ML estimates for known or invented materials (not first-principles results)

melt-quenched amorphous Ba–Fe–H (56 at.% Ba, 23 at.% Fe and 21 at.% H, 2.141 g/cc) was studied in ML-r2SCAN+rVV10 (remark: a learned potential made the glass), where its energy of formation from the elements equals -0.07 eV per atom.
Within ML-r2SCAN+rVV10, melt-quenched amorphous SnNbInOx (Sn:Nb:In = 60:30:10) (remark: a learned potential made the glass) is found to have an energy of formation from the elements of -2.11 eV per atom.
melt-quenched amorphous germanium titanium oxide (Ge0.67Ti0.33O2) was studied in ML-r2SCAN+rVV10 (remark: a learned potential made the glass), where its energy of formation from the elements equals -2.22 eV per atom.
Within ML-r2SCAN, a-Co–Nb–B (76 at.% Co, 7 at.% Nb and 17 at.% B) (remark: a learned potential made the glass) is found to have an energy of formation from the elements of 0.03 eV per atom.
Within ML-r2SCAN+rVV10, melt-quenched amorphous Al-Si-O-N (cation ratio Al:Si = 67:33, N/(N+O) = 0.27) (remark: a learned potential made the glass) is found to have an energy of formation from the elements of -2.56 eV per atom.
melt-quenched amorphous LaBZnOx (La:B:Zn = 41:32:27) was studied in ML-r2SCAN+rVV10 (remark: a learned potential made the glass), where its energy of formation from the elements equals -2.92 eV per atom.
amorphous Fe73P13Hf14 was studied in ML-r2SCAN (remark: a learned potential made the glass), where its energy of formation from the elements equals -0.14 eV per atom.
melt-quenched amorphous ZrLaHfOx (Zr:La:Hf = 44:35:21) was studied in ML-r2SCAN+rVV10 (remark: a learned potential made the glass), where its energy of formation from the elements equals -3.74 eV per atom.
Within ML-r2SCAN+rVV10, melt-quenched amorphous B-La-Si-O-N (cation ratio B:La:Si = 46:28:26, N/(N+O) = 0.2) (remark: a learned potential made the glass) is found to have an energy of formation from the elements of -2.67 eV per atom.
melt-quenched amorphous AlSiYOx (Al:Si:Y = 47:39:14) was studied in ML-r2SCAN+rVV10 (remark: a learned potential made the glass), where its energy of formation from the elements equals -3.20 eV per atom.
Within ML-r2SCAN+rVV10, melt-quenched amorphous Ge–As–Te (10 at.% Ge, 33 at.% As and 57 at.% Te) (remark: a learned potential made the glass) is found to have an energy of formation from the elements of 0.10 eV per atom.
Within ML-r2SCAN+rVV10, melt-quenched amorphous Si-Ca-B-Al-O-N (cation ratio Si:Ca:B:Al = 37:32:23:8, N/(N+O) = 0.35) (remark: a learned potential made the glass) is found to have an energy of formation from the elements of -2.39 eV per atom.
Within ML-r2SCAN+rVV10, melt-quenched amorphous Si-Al-Y-O-N (cation ratio Si:Al:Y = 50:38:12, N/(N+O) = 0.07) (remark: a learned potential made the glass) is found to have an energy of formation from the elements of -3.00 eV per atom.
Within ML-r2SCAN+rVV10, amorphous Sb31Si20Te49 (remark: a learned potential made the glass) is found to have an energy of formation from the elements of 0.05 eV per atom.
Within ML-r2SCAN+rVV10, melt-quenched amorphous ZrGeLaOx (Zr:Ge:La = 41:38:21) (remark: a learned potential made the glass) is found to have an energy of formation from the elements of -2.97 eV per atom.
Within ML-r2SCAN+rVV10, amorphous In12Sn6Te82 (remark: a learned potential made the glass) is found to have an energy of formation from the elements of -0.04 eV per atom.
a-Ni–Mo–P (80 at.% Ni, 15 at.% Mo and 5 at.% P) was studied in ML-r2SCAN (remark: a learned potential made the glass), where its energy of formation from the elements equals 0.04 eV per atom.
Within ML-r2SCAN+rVV10, melt-quenched amorphous GeZnSiZrOx (Ge:Zn:Si:Zr = 44:32:15:9) (remark: a learned potential made the glass) is found to have an energy of formation from the elements of -2.07 eV per atom.
Within ML-r2SCAN, amorphous Co62Ni20S8W10 (remark: a learned potential made the glass) is found to have an energy of formation from the elements of 0.08 eV per atom.
melt-quenched amorphous HfSrBSiOx (Hf:Sr:B:Si = 44:27:26:3) was studied in ML-r2SCAN+rVV10 (remark: a learned potential made the glass), where its energy of formation from the elements equals -3.37 eV per atom.
amorphous Sb21Si25As13Se41 was studied in ML-r2SCAN+rVV10 (remark: a learned potential made the glass), where its energy of formation from the elements equals -0.16 eV per atom.
melt-quenched amorphous TaHfGeOx (Ta:Hf:Ge = 51:34:15) was studied in ML-r2SCAN+rVV10 (remark: a learned potential made the glass), where its energy of formation from the elements equals -3.05 eV per atom.
amorphous Sn45Zr29Zn26 oxide was studied in ML-r2SCAN+rVV10 (remark: a learned potential made the glass), where its energy of formation from the elements equals -2.31 eV per atom.
melt-quenched amorphous TeYOx (Te:Y = 64:36) was studied in ML-r2SCAN+rVV10 (remark: a learned potential made the glass), where its energy of formation from the elements equals -2.03 eV per atom.
Within ML-r2SCAN+rVV10, amorphous Si33H39Y28 at 2.066 g/cm³ (remark: a learned potential made the glass) is found to have an energy of formation from the elements of -0.50 eV per atom.
Within ML-r2SCAN, a-Co–Si–B (64 at.% Co, 8 at.% Si and 28 at.% B) (remark: a learned potential made the glass) is found to have an energy of formation from the elements of -0.06 eV per atom.
Within ML-r2SCAN+rVV10, melt-quenched amorphous Bi–Ca–Se (21 at.% Bi, 15 at.% Ca and 64 at.% Se) (remark: a learned potential made the glass) is found to have an energy of formation from the elements of -0.52 eV per atom.
Within ML-r2SCAN+rVV10, amorphous Si68Nb25La7 oxide (remark: a learned potential made the glass) is found to have an energy of formation from the elements of -2.99 eV per atom.
Within ML-r2SCAN+rVV10, melt-quenched amorphous Li-Si-O-N (cation ratio Li:Si = 70:30, N/(N+O) = 0.12) (remark: a learned potential made the glass) is found to have an energy of formation from the elements of -2.46 eV per atom.
Within ML-r2SCAN+rVV10, melt-quenched amorphous Si-Al-O-N (cation ratio Si:Al = 73:27, N/(N+O) = 0.8) (remark: a learned potential made the glass) is found to have an energy of formation from the elements of -1.48 eV per atom.
amorphous Si80Ta13La7 oxide was studied in ML-r2SCAN+rVV10 (remark: a learned potential made the glass), where its energy of formation from the elements equals -3.03 eV per atom.
melt-quenched amorphous tantalum hafnium oxide (Hf/(Ta+Hf) = 0.1) was studied in ML-r2SCAN+rVV10 (remark: a learned potential made the glass), where its energy of formation from the elements equals -3.09 eV per atom.